Compound, Space group, Functional, Colour CIELAB (L*)
ZnSc8Se3S3, "R-3m, no. 166", ML-r2SCAN meta-GGA, 71.2